Estimated by a model fitted to DFT

We ran ML-predicted r2SCAN+rVV10 on SrTl(100) [Pm-3m] grown on Pt₂Si₃(0001) [P6₃/mmc] and found that its work of separation W_sep is 2.08 J/m2.

When Fm-3m Pd(100) on Pm-3m ScPt3(100) is calculated with ML-predicted r2SCAN+rVV10, the work of separation W_sep is 4.89 J/m2.